Estimated by a model fitted to DFT

wurtzite GaN, C on the Ga site next to a F_N substitution | surrogate HSE06 | Fermi-level-dependent binding energy at mid-gap 0.68 eV
monoclinic Ga2O3, C on Ga's site next to interstitial Ni | ML-estimated HSE06 | charge-conserving binding energy for C_Ga(+1) + Ni_i(0) + 2 e⁻ → C_Ga–Ni_i(-1) 1.34 eV
diamond cubic Si [Fd-3m], interstitial Cu next to interstitial Na | surrogate HSE06 | binding energy (positive if they attract) (Cu_i(0) + Na_i(+1) + e⁻ → Cu_i–Na_i(0)) 0.37 eV
α-Al2O3, Na_Al substitutional defect as a nearest neighbour of Ge at a site normally held by Al | ML-HSE06 | complex binding energy, Ge_Al(+1) + Na_Al(-2) → Ge_Al–Na_Al(-1) 1.17 eV
wurtzite AlN [P63mc], As_N-Li_Al pair | ML-estimated HSE06 | binding energy of the pair in charge state +4 5.48 eV
Hf0.5Zr0.5O2 in hafnia's polar orthorhombic form, with Hf and Zr in alternate (001) planes, Y_Hf-Co_i pair | surrogate HSE06 | binding energy of the +3 complex 0.85 eV
bulk 2H-WS2, Ti substituting for W beside a Ca_W substitution | ML-HSE06 | E_B (neutral) 0.86 eV
low quartz (silica), vanadium in an interstitial position paired with an As-for-Si substitution | ML-HSE06 | binding energy (positive if they attract) (As_Si(-1) + vanadium_i(0) → As_Si–vanadium_i(-1)) 1.41 eV